{"compound": "NbN(10-12) [P-6m2] on top of OsP2(010) [Pnnm]", "method": "ML-r2SCAN+rVV10", "remark": "this method failed a lab check", "work of separation W_sep [J/m^2]": 3.49}
{"compound": "TiRu(110) [Pm-3m] on top of Bi2Ru2O7(111) [Fd-3m]", "method": "ML-r2SCAN+rVV10", "remark": "this method failed a lab check", "work of separation W_sep [J/m^2]": 3.92}
{"compound": "TaS2(0001) [P6_3/mmc] on top of ScPt3(111) [Pm-3m]", "method": "ML-r2SCAN+rVV10", "remark": "this method failed a lab check", "work of separation W_sep [J/m^2]": 1.98}
{"compound": "Pm-3m Ti3AlC(111) on Pm-3m ZrRu(111)", "method": "ML-r2SCAN+rVV10", "remark": "this method failed a lab check", "work of separation W_sep [J/m^2]": 4.86}
{"compound": "BaZnOS(010) [Cmcm] on top of RbTmS2(10-14) [R-3m]", "method": "ML-r2SCAN+rVV10", "remark": "this method failed a lab check", "work of separation W_sep [J/m^2]": 0.47}
{"compound": "SrTl(111) [Pm-3m] on top of BaMg2P2(10-11) [P-3m1]", "method": "ML-r2SCAN+rVV10", "remark": "this method failed a lab check", "work of separation W_sep [J/m^2]": 0.83}
{"compound": "P21/m Ir4Si5(001) on Fm-3m Cu(111), fit 3", "method": "ML-r2SCAN+rVV10", "remark": "this method failed a lab check", "work of separation W_sep [J/m^2]": 3.07}
{"compound": "R-3m Bi(0001) on R-3c NdAlO3(01-12)", "method": "ML-r2SCAN+rVV10", "remark": "this method failed a lab check", "work of separation W_sep [J/m^2]": 0.66}
{"compound": "P63/mmc Ti(0001) on C2/c Y2GeO5(10-1)", "method": "ML-r2SCAN+rVV10", "remark": "this method failed a lab check", "work of separation W_sep [J/m^2]": 2.71}
{"compound": "Rh(100) [Fm-3m] on top of BaTiO3(11-20) [R3m]", "method": "ML-r2SCAN+rVV10", "remark": "this method failed a lab check", "work of separation W_sep [J/m^2]": 1.51}
{"compound": "Pnnm FeAs2(001) on Fm-3m Rh(100), fit 2", "method": "ML-r2SCAN+rVV10", "remark": "this method failed a lab check", "work of separation W_sep [J/m^2]": 4.03}
{"compound": "C2/m Nb2Se(001) on P2/c InTaO4(010), fit 2", "method": "ML-r2SCAN+rVV10", "remark": "this method failed a lab check", "work of separation W_sep [J/m^2]": 1.11}
{"compound": "Fm-3m Ag(100) on Fd-3m Pd13Te3(100)", "method": "ML-r2SCAN+rVV10", "remark": "this method failed a lab check", "work of separation W_sep [J/m^2]": 2.50}
{"compound": "AlInP2(100) [P-4m2] [zincblende (110)] on top of Y2Ti2O7(110) [Fd-3m]", "method": "ML-r2SCAN+rVV10", "remark": "this method failed a lab check", "work of separation W_sep [J/m^2]": 0.83}
{"compound": "P63/mmc YCuO2(11-22) on F-43m NbRuSb(100)", "method": "ML-r2SCAN+rVV10", "remark": "this method failed a lab check", "work of separation W_sep [J/m^2]": 2.05}
{"compound": "Re(0001) [P6_3/mmc] on top of Ca2Ge(001) [Pnma]", "method": "ML-r2SCAN+rVV10", "remark": "this method failed a lab check", "work of separation W_sep [J/m^2]": 2.19}
{"compound": "CuAl2(101) [I4/mcm] on top of Sc2S3(001) [Fddd]", "method": "ML-r2SCAN+rVV10", "remark": "this method failed a lab check", "work of separation W_sep [J/m^2]": 0.90}
{"compound": "LiZnN(110) [F-43m] on top of LaSe(100) [Fm-3m]", "method": "ML-r2SCAN+rVV10", "remark": "this method failed a lab check", "work of separation W_sep [J/m^2]": 1.38}
{"compound": "I4/mmm Pt2Si(101) on C2/m MnPS3(001)", "method": "ML-r2SCAN+rVV10", "remark": "this method failed a lab check", "work of separation W_sep [J/m^2]": 0.49}
{"compound": "Sn(101) [I4_1/amd] on top of CuAlTe2(001) [I-42d]", "method": "ML-r2SCAN+rVV10", "remark": "this method failed a lab check", "work of separation W_sep [J/m^2]": 0.73}
{"compound": "TlCl(100) [Pm-3m] on top of TeO3(10-11) [R-3c]", "method": "ML-r2SCAN+rVV10", "remark": "this method failed a lab check", "work of separation W_sep [J/m^2]": 1.02}
{"compound": "FeCo(110) [Pm-3m] on top of Ba2ZnBi2(110) [Ibam]", "method": "ML-r2SCAN+rVV10", "remark": "this method failed a lab check", "work of separation W_sep [J/m^2]": 1.37}
{"compound": "Fm-3m Au(100) on Pbcn FeAl3Si2(110)", "method": "ML-r2SCAN+rVV10", "remark": "this method failed a lab check", "work of separation W_sep [J/m^2]": 2.97}
{"compound": "NbFeSb(100) [F-43m] on top of SiS2(010) [Ibam]", "method": "ML-r2SCAN+rVV10", "remark": "this method failed a lab check", "work of separation W_sep [J/m^2]": 1.29}